1. largely disordered HfPt deposited on amorphous HfSiO4: ML-r2SCAN (remark: a learned potential made the glass; this method failed a lab check) effective gate work function φm,eff 4.01 eV
2. RaSrTi6Te2O18 in P2_1/c, #14: ML-r2SCAN+rVV10 predicted band-gap energy 2.83 eV
3. BiRhS in P2_13, #198, As_S center: ML-HSE06 (remark: further charges may be stable) acceptor ionization energy (-1/0) 0.00 eV
4. W (wolfram), isolated Ti solute atom: ML-r2SCAN enthalpy of solution from the pure element -0.75 eV
5. Ni3ZrO5 in P2_1/c, #14, calculated at 300 K: ML-r2SCAN+U lattice thermal conductivity without isotope scattering 7.1 W/m-K
6. LiAlSi5 in Cmc2_1, #36: ML-r2SCAN high-frequency dielectric constant 12.9
7. Y3Au2/Si(001), with Al segregated at the interface: ML-r2SCAN interface energy -0.25 J m⁻²
8. Bi(0001) deposited on SrO(001): ML-r2SCAN+rVV10 with HSE06 band edges Schottky barrier Φn 3.16 eV
9. Be2CdTeSe2 in Cmc21: ML-HSE06 E_f -0.73 eV/atom
10. a-As15Se44Pb41: ML-r2SCAN with HSE06's shift (remark: a learned potential made the glass; this method failed a lab check) predicted optical band gap (Tauc) 1.16 eV
11. aeschynite-type YCrWO6: ML-r2SCAN+U (remark: without LO-TO splitting) highest phonon wavenumber at q = 0 (without LO–TO splitting) 868 cm-1
12. 1L WSSe (Se side down) on a NiSi2(111) electrode: ML-r2SCAN+rVV10 with HSE06 band edges (remark: this method failed a lab check) Schottky barrier Φn 1.13 eV
13. Fe2SnS2 in Cmcm, #63: ML-r2SCAN+rVV10 predicted band-gap energy 0.00 eV
14. amorphous Al94Ba6 oxynitride with 50% N: ML-r2SCAN with HSE06's shift (remark: a learned potential made the glass; this method failed a lab check) predicted optical band gap (Tauc) 4.10 eV
15. Ho2W3O12 in R-3c, #167, N_O center, growth conditions giving the lowest defect formation energy: ML-r2SCAN with HSE06 band edges (remark: further charges may be stable) formation energy with the Fermi level at midgap 3.13 eV
16. amorphous 36.1Ga2O3–63.9SiO2 (mol%): ML-r2SCAN+rVV10 (remark: a learned potential made the glass) Young modulus 73 GPa
17. Sr4InSi in C2/c, #15, Va_Sr⁰ center, Sr-rich conditions: ML-r2SCAN formation enthalpy 1.39 eV
18. Sr2CuFeO3S in P4/nmm, #129: ML-r2SCAN (remark: without LO-TO splitting) highest phonon wavenumber at q = 0 (without LO–TO splitting) 650 cm-1
19. Ge8Te7Se in R3m, #160, Br_Te center, growth conditions giving the lowest defect formation energy: ML-r2SCAN+rVV10 with HSE06 band edges (remark: further charges may be stable) formation energy with the Fermi level at midgap 1.04 eV
20. BaSrCuO3 in P2_1/c, #14: ML-r2SCAN+rVV10 predicted band-gap energy 1.17 eV
21. Nb3Sn/AlGaN2(000-1): ML-r2SCAN interface energy 0.48 J m⁻²
22. Nb19Ge5 in P2/m, #10, (111) surface plane: ML-r2SCAN hydrogen adsorption energy calculated with the r²SCAN functional -1.22 eV
23. Pt(111) on Sn-ended Zr2SnC(0001) (211 MAX structure): ML-r2SCAN+rVV10 (remark: this method failed a lab check) interfacial work of separation 3.75 J m⁻²
24. BaPtGe3 in I4mm: ML-r2SCAN bulk resistivity at room temperature 21.3 uOhm cm